Values estimated by a neural network

[ML-r2SCAN meta-GGA] Ti4PdIr (No. 123): density = 8.65 g/cm³
[ML-r2SCAN+U] RbCrP2Se7 (No. 14): widest phonon gap = 111 cm-1
[ML-r2SCAN+rVV10 with HSE06 band edges] orthorhombic InS (100) with an orthorhombic IrSi (010) overlayer (remark: this method failed a lab check): hole barrier = 1.73 eV
[ML-r2SCAN meta-GGA] CaPtCuIn2 (No. 129): reflectance (450 nm) = 56.6 %
[ML-r2SCAN+rVV10] SrP (P-62m): widest phonon gap = 110 cm-1
[ML-r2SCAN meta-GGA] GaBiO3 (No. 161): predicted least direct gap slope with log volume = 0.77 eV
[ML-r2SCAN meta-GGA] Mo6GeSi (P4/mmm): absorption of a small sphere in water (700 to 1350 nm) = 3.82 μm²/μm³
[ML-r2SCAN meta-GGA] CaHF (No. 129), temp. 300 K: lattice thermal conductivity in 100 nm grains = 7.4 W/(m K)